Estimated by a model fitted to DFT

bromellite (BeO), Ti–Ca defect pair (Ti_Be–Ca_Be); ML-predicted DFT-HSE06; complex binding energy for neutral pair from neutral constituents (energy cost of separating the pair): 0.37 eV
diamond cubic Si [Fd-3m], Ga–B defect pair (Ga_Si–B_Si); surrogate DFT-HSE06; complex binding energy for B_Si^-1 + Ga_Si^-1 + h⁺ ⇌ (B_Si-Ga_Si)^-1 (energy cost of separating the pair): -0.02 eV